Approximate values from a learned model for known or invented materials

Pb-terminated tetragonal perovskite-type PbTiO3(100)–Ru(0001) interface by ML-r²SCAN+rVV10 (remark: this method failed a lab check) -> work of separation 1.15 J/m²
BN(0001) (layered boron nitride type)–Ga(010) interface by ML-r²SCAN+rVV10 (remark: this method failed a lab check) -> work of separation 0.28 J/m²
Ti-terminated 211 MAX-type Ti2AlC(0001)–Sc(0001) interface by ML-r²SCAN+rVV10 (remark: this method failed a lab check) -> work of separation 3.45 J/m²
Sn-terminated 211 MAX-type Zr2SnC(0001)–CoAl(110) interface by ML-r²SCAN+rVV10 (remark: this method failed a lab check) -> work of separation 2.80 J/m²
CoAl(110) on BaO-ended BaSnO3(001) (cubic perovskite structure) by ML-r²SCAN+rVV10 (remark: this method failed a lab check) -> work of separation 0.79 J/m²
RuAl(110) on KTaO3(110) (cubic perovskite structure) by ML-r²SCAN+rVV10 (remark: this method failed a lab check) -> work of separation 1.20 J/m²
Rh(111) on V-ended SrVO3(001) (cubic perovskite structure) by ML-r²SCAN+rVV10 (remark: this method failed a lab check) -> work of separation 1.93 J/m²
rhombohedral perovskite-type LaAlO3(10−14)–Au(111) interface by ML-r²SCAN+rVV10 (remark: this method failed a lab check) -> work of separation 0.83 J/m²
rock salt-type NaF(110)–Sr(111) interface by ML-r²SCAN+rVV10 (remark: this method failed a lab check) -> work of separation 0.62 J/m²
Pt3Sn(111) on OsB2(110) (ruthenium diboride structure) by ML-r²SCAN+rVV10 (remark: this method failed a lab check) -> work of separation 3.31 J/m²
rock salt-type CaO(001)–Al(111) interface by ML-r²SCAN+rVV10 (remark: this method failed a lab check) -> work of separation 0.83 J/m²
rock salt-type NbC(110)–Ru(0001) interface by ML-r²SCAN+rVV10 (remark: this method failed a lab check) -> work of separation 5.02 J/m²
CuAl2-type Ta2Si(112)–Bi(0001) interface by ML-r²SCAN+rVV10 (remark: this method failed a lab check) -> work of separation 1.59 J/m²
Sb(0001) on Ti5Si3(10−10) (Mn5Si3 structure) by ML-r²SCAN+rVV10 (remark: this method failed a lab check) -> work of separation 1.42 J/m²
zinc blende-type BAs(110)–V(110) interface by ML-r²SCAN+rVV10 (remark: this method failed a lab check) -> work of separation 3.52 J/m²
HfO2(111) (baddeleyite type)–Pt3Sn(111) interface by ML-r²SCAN+rVV10 (remark: this method failed a lab check) -> work of separation 1.00 J/m²